Surrogate-model predictions

formula; functional; remark; work of separation [J/m²]
TaB2 (10-11) covered by Y2C (0001); surrogate r²SCAN+rVV10; -; 2.8
monoclinic ZrO2 (110) covered by hexagonal C (0001); surrogate r²SCAN+rVV10; this method failed a lab check: work of separation; 0.4